Rough figures, taken from calculations and perturbed at random

approximate HSE06 predicts that the N vacancy immediately neighbouring the Al-on-Si substitution in β-Si3N4 has a binding energy (positive if they attract) (between neutral defects) of 3.52 eV.

approximate HSE06 gives a vacant Cu site as a nearest neighbour of an empty O lattice site in cuprite Cu2O (remark: the host may rearrange around v_Cu(0)) a binding energy, neutral complex from neutral partners of -0.04 eV.

approximate HSE06 predicts that Ga substituting for Si and Sn at a site normally held by Si side by side in silicon has a binding energy at E_F = the conduction band's bottom of -0.14 eV.

approximate HSE06 gives substitutional Mg on the Si sublattice paired with a Na interstitial in low quartz (SiO2) (remark: the host may rearrange around Mg_Si(0)) a binding energy for all-neutral constituents of 7.15 eV.

approximate HSE06 gives C on the N site paired with a vacancy on the N site in cubic BN (remark: C_N–v_N can rearrange into a lower defect; v_N can rearrange into a lower defect) a fixed-charge binding energy for C_N(-1) + v_N(+1) → C_N–v_N(0) of 1.24 eV.

approximate HSE06 gives a complex of Ga at a site normally held by Zn and the Cl_O substitutional defect at nearest-neighbour separation in wurtzite ZnO a binding energy in the neutral charge state of -1.11 eV.

approximate HSE06 gives the nearest-neighbour pair of a single N atom replacing O and the V_Zn defect in InGaZnO4 in P2/m (an ordered alloy) (remark: N_O–v_Zn can rearrange into a lower defect) a pair binding energy for a Fermi level at the conduction band's bottom of -0.77 eV.

approximate HSE06 predicts that a complex of a C_O substitution and Cl at an O site in alpha-Al2O3 in R-3c (remark: the host may rearrange around C_O–Cl_O(+3)) has a binding energy (attraction positive) for C_O(+2) + Cl_O(+1) → C_O–Cl_O(+3) of -0.18 eV.

approximate HSE06 predicts that O on C's site next to interstitial C in diamond has a binding energy (positive if they attract) (Fermi level at the conduction band's bottom) of 6.92 eV.

approximate HSE06 gives Al on Sc's site next to F on O's site in cubic Sc2O3 in Ia-3 a binding energy with pair and constituents neutral of 0.16 eV.

approximate HSE06 predicts that a complex of B substituting for Ga and substitutional In on the Ga sublattice in wurtzite GaN has a binding energy (positive if they attract) (between neutral defects) of 0.09 eV.

approximate HSE06 gives the nearest-neighbour pair of the H interstitial and H at an interstitial site in rutile TiO2 in P42/mnm (remark: sensitive to the host's soft mode) a complex binding energy, H_i(0) + H_i(0) → H_i–H_i(0) of -0.19 eV.